ML-r2SCAN+rVV10 gives La4O12SnTi2 (P-1) a compression modulus of 150 GPa.
ML-r2SCAN gives Cu5Sc3In2O10 (C2/m) a compression modulus of 141 GPa.
ML-r2SCAN predicts that LiAsSe2 (R-3) has a compression modulus of 20.0 GPa.
ML-r2SCAN gives La11Nb3O18 (P321) a compression modulus of 128 GPa.